ML-r2SCAN gives a dilute As solute in Fe (space group Fm-3m) a heat of solution ΔH_sol from the pure element of 0.10 eV.
ML-HSE06 predicts that the aluminum gallium oxide Al2Ga4O9 (space group Ia-3) has an electronic contribution to the dielectric constant of 3.52.
ML-HSE06 gives the cesium sodium silver fluoride Cs2NaAg3F12 (space group R-3) a predicted electronic band gap of 3.76 eV.
ML-r2SCAN+rVV10 predicts that a pair of S_Sn and Sn_S antisite defects in Sn9Te3Pb3SeS8 (space group Immm) (charge: 0) has a formation energy of a close antisite pair of 2.23 eV.
ML-r2SCAN predicts that Ba3Ni on amorphous SiO2 (remark: a learned potential made the glass; this method failed a lab check) has an effective work function of 2.79 eV.
ML-r2SCAN gives Zn2Sn2SbP3 (space group C2) a static k value of 14.6.
ML-r2SCAN+rVV10 with HSE06 band edges gives monolayer PbI2 on Cd(0001) (remark: this method failed a lab check) an n-type SBH of -0.31 eV.
ML-r2SCAN gives the TiSi3Zn (110) surface (space group F-43m) an E_vac − EF of 4.36 eV.